Surrogate-model predictions

With ML-DFT-HSE06, we obtain for selenium on the oxygen site complexed with titanium on the hafnium site (SeO–TiHf) in monoclinic HfO2 (remark: shallow levels aren't counted) a charge-state transition level (+6/+4) referenced to the VBM of 0.7 eV. With ML-estimated DFT-HSE06, we obtain for sulfur on the oxygen site complexed with tungsten on the zirconium site (SO–WZr) in m-ZrO2 an Eb (energy cost of separating the pair) for neutral pair from neutral constituents of 0.49 eV.